amorphous Ir41Ta30Y17Ge12 oxide by ML-r2SCAN+rVV10 (remark: a learned potential made the glass) -> formation energy per atom -2.47 eV atom⁻¹
amorphous Si8Co6S69Se17 by ML-r2SCAN+rVV10 (remark: a learned potential made the glass) -> formation energy per atom -0.13 eV atom⁻¹
amorphous La45Ge20Ti19Nb16 oxide by ML-r2SCAN+rVV10 (remark: a learned potential made the glass) -> formation energy per atom -3.17 eV atom⁻¹
glassy SiO2–B2O3–SrO (67.8 mol% SiO2, 14.9 mol% B2O3, 17.2 mol% SrO) by ML-r2SCAN+rVV10 (remark: a learned potential made the glass) -> formation energy per atom -2.93 eV atom⁻¹